# Values estimated by a neural network for known or invented materials

ML-r²SCAN+rVV10 run on PbI2(0001) [4H polytype] deposited on LaYO3(100) (remark: this method failed a lab check) finished: work of separation = 0.29 J/m²
ML-r²SCAN on a learned potential's paths run on Ca3Ni6PtB2 in R-3m, No. 166, V_Ni migration, path: the easiest finished: migration barrier = 1.67 eV